Estimated by a model fitted to DFT

Cr2O3 (10-11) with a MgCu2 (100) overlayer by estimated r2SCAN+rVV10 (remark: this method failed a lab check: work of separation) => work per unit area to separate the interface into two free surfaces 2.84 J/m^2
CoGa3 (111) with a Zr2Ni (110) overlayer by estimated r2SCAN+rVV10 => work per unit area to separate the interface into two free surfaces 3.6 J/m^2